# Predictions of a model fitted to DFT for possibly hypothetical materials (not simulated directly)

Ti3AlC(100) (Pm-3m) grown on cesium fluoride (100) (Fm-3m)
functional: ML-r2SCAN+rVV10
remark: this method failed a lab check
work of separation W_sep: 0.81 J m-2

P4132 Nb3Al2C(100) on P43212 ZnP2(001)
functional: ML-r2SCAN+rVV10
remark: this method failed a lab check
work of separation W_sep: 2.26 J m-2

palladium(110) (Fm-3m) grown on aluminum arsenide (100) (F-43m)
functional: ML-r2SCAN+rVV10
remark: this method failed a lab check
work of separation W_sep: 3.40 J m-2

sodium telluride (111) (Fm-3m) grown on AlInAs2(100) (P-4m2) [zincblende (110)]
functional: ML-r2SCAN+rVV10
remark: this method failed a lab check
work of separation W_sep: 0.31 J m-2

I4/mmm La2O2Te(101) on P-6c2 BaTiSi3O9(0001)
functional: ML-r2SCAN+rVV10
remark: this method failed a lab check
work of separation W_sep: 1.72 J m-2

gallium phosphide (110) (F-43m) grown on magnesium germanide (111) (Fm-3m)
functional: ML-r2SCAN+rVV10
remark: this method failed a lab check
work of separation W_sep: 0.70 J m-2

iron platinum (001) (P4/mmm) grown on indium bismuthide (001) (P4/nmm)
functional: ML-r2SCAN+rVV10
remark: this method failed a lab check
work of separation W_sep: 2.02 J m-2

tantalum diantimonide (20-1) (C2/m) grown on Zr3GeO8(101) (I-42m)
functional: ML-r2SCAN+rVV10
remark: this method failed a lab check
work of separation W_sep: 0.79 J m-2

I4/m Nb4N5(100) on P3221 SiO2(10-10)
functional: ML-r2SCAN+rVV10
remark: this method failed a lab check
work of separation W_sep: 2.67 J m-2

calcium stannate (0001) (R-3) grown on magnesium indium sulfide (100) (Fd-3m)
functional: ML-r2SCAN+rVV10
remark: this method failed a lab check
work of separation W_sep: 0.47 J m-2

Fm-3m HfO2(111) on F-43m AlSb(111)A, fit 3
functional: ML-r2SCAN+rVV10
remark: this method failed a lab check
work of separation W_sep: 1.03 J m-2

mercuric iodide (001) (P4_2/nmc) grown on strontium titanate (100) (Pm-3m)
functional: ML-r2SCAN+rVV10
remark: this method failed a lab check
work of separation W_sep: 0.31 J m-2

tin(110) (I4_1/amd) grown on Bi2MoO6(100) (Pca2_1)
functional: ML-r2SCAN+rVV10
remark: this method failed a lab check
work of separation W_sep: 0.74 J m-2

P-6m2 TaN(11-20) on P-3m1 Sc2C(01-11)
functional: ML-r2SCAN+rVV10
remark: this method failed a lab check
work of separation W_sep: 3.58 J m-2

indium(110) (I4/mmm) grown on silver indium sulfide (101) (I-42d)
functional: ML-r2SCAN+rVV10
remark: this method failed a lab check
work of separation W_sep: 0.84 J m-2

aluminum(110) (Fm-3m) grown on platinum manganese (110) (P4/mmm)
functional: ML-r2SCAN+rVV10
remark: this method failed a lab check
work of separation W_sep: 3.59 J m-2